Estimates for ideal, clean interfaces

P42/n Zr3Ge(100) on P63mc MoN(10-10)
functional: surrogate r²SCAN+rVV10
work of separation: 3.81 J/m²

Ba$_{3}$Nb$_{2}$O$_{8}$ (0001) (R-3m) with a LaMg$_{2}$ (111) (Fd-3m) overlayer
functional: surrogate r²SCAN+rVV10
remark: this method failed a lab check: work of separation
work of separation: 1.02 J/m²

Fm-3m PbF2(110) on F-43m SiC(100)
functional: surrogate r²SCAN+rVV10
work of separation: 1.4 J/m²

NbSi$_{2}$ (0001) (P6$_{2}$22) with an YSi (001) (Cmcm) overlayer
functional: surrogate r²SCAN+rVV10
work of separation: 2.43 J/m²

RbHoS$_{2}$ (11-20) (R-3m) with a Ta$_{2}$AlC (0001) (P6$_{3}$/mmc) overlayer
functional: surrogate r²SCAN+rVV10
remark: this method failed a lab check: work of separation
work of separation: 1.79 J/m²

Cu$_{3}$Sn (021) (Pmmn) with a DyH$_{2}$ (111) (Fm-3m) overlayer
functional: surrogate r²SCAN+rVV10
work of separation: 1.75 J/m²

AgAlO$_{2}$ (10-10) (P6$_{3}$/mmc) with a W (110) (Pm-3n) overlayer
functional: surrogate r²SCAN+rVV10
remark: this method failed a lab check: work of separation
work of separation: 2.48 J/m²

CaSnF$_{6}$ (01-12) (R-3) with a 4H SiC (0001)A overlayer
functional: surrogate r²SCAN+rVV10
work of separation: 2.01 J/m²